According to ML-r2SCAN with hybrid band edges, amorphous Si0.9Al0.1S1.95 on monolayer MoSe2 (remark: a learned potential made the glass; this method failed a lab check) has a conduction-band offset ΔE_c (barrier for electrons) of 1.54 eV.
According to ML-r²SCAN, Sc6RhZn5 (Cmmm) has a predicted band gap of 0.00 eV.
At the ML-r²SCAN level, the NbVNdGa5 (101) surface (P4/mbm) shows a hydrogen adsorption energy calculated with the r²SCAN functional of -0.64 eV.
At the ML-r2SCAN+rVV10 level, GeOCl2 (Pnna) shows a shear modulus μ of 6.8 GPa.